This document contains no calculations or measurements, only machine-learned estimates of what each named method would give. Some random noise has been added.

With the ML-predicted r2SCAN functional, the relaxed work of separation (cost per unit area of detaching the film, with the impurity on the more favourable face) for titanium nitride (001) on sodium chloride (001) with 12.9 O atoms per square nanometre where the two meet (remark: not checked against measurements) works out to about 0.05 J m⁻².
According to ML-predicted r2SCAN+rVV10, the interfacial work of separation (both surfaces relaxed, impurity retained by the one that binds it more strongly) for an interface holding 9.2e14 Cl atoms per square centimetre between gold(111) and lithium tantalate (10-10) (remark: this method failed a lab check: a work of adhesion's change between two substrates) equals 0.6 J m⁻².
Modelling potassium(110) on tungsten disilicide (001) with 8.9e14 Cr atoms per square centimetre where the two meet (remark: not checked against measurements) with ML-predicted r2SCAN, one finds that the relaxed separation energy per unit area is about 0.9 J m⁻².
For the film-substrate work of separation (including relaxation, with the impurity remaining on the surface where it is more stable) for nickel(111) on vanadium nitride (110) with 8.4e14 atoms/cm² of F where the two meet (remark: not checked against measurements), the ML-predicted r2SCAN value is 0.1 J m⁻².
Evaluating the interfacial work of separation (both surfaces relaxed, impurity retained by the one that binds it more strongly) for indium(101) in contact with magnesium diboride (10-11) across an interface containing Cl at an areal density of 8.9 nm^-2 (remark: not checked against measurements) with ML-predicted r2SCAN gives 0.1 J m⁻².
According to ML-predicted r2SCAN, the work of separation (relaxed, with the impurity staying on whichever surface gives the lower energy) for a layer of gold(001) on a substrate of aluminum fluoride (01-12) with C at a dose of 1.3e15 cm^-2 sandwiched between them (remark: not checked against measurements) equals 0.1 J m⁻².
What does ML-predicted r2SCAN give for the interfacial work of separation of an overlayer of iridium(111) on gallium nitride (10-10) with 0.56 ML of Mn at the buried interface (remark: not checked against measurements)? 2.7 J m⁻².
Within ML-predicted r2SCAN+rVV10, the separation energy per unit area (after relaxation, impurity kept on the side that minimizes the energy) for palladium(111) deposited over 10.5 atoms/nm² of Cl on Hf-terminated strontium hafnate (101) (remark: this method failed a lab check: a work of adhesion's change between two substrates) comes to 0.9 J m⁻².
The entry for the niobium(110)/Si-terminated lanthanum oxyorthosilicate (010) interface with 12.9 atoms/nm² of P (remark: not checked against measurements) records the ML-predicted r2SCAN interfacial work of separation as 0.1 J m⁻².
The ML-predicted r2SCAN prediction for the interfacial work of separation (both surfaces relaxed, impurity retained by the one that binds it more strongly) of the nickel monoaluminide (110)/molybdenum monocarbide (10-10) stack with N at a coverage of 0.33 ML between the layers (remark: not checked against measurements) is 2.3 J m⁻².
[ML-predicted r2SCAN+rVV10] The work of separation (relaxed, with the impurity staying on whichever surface gives the lower energy) for the interface between nickel(111) and iridium oxide (110) containing B at 0.53 monolayer coverage (remark: this method has passed no lab check, and failed one on pairs that react) is 4.0 J m⁻².
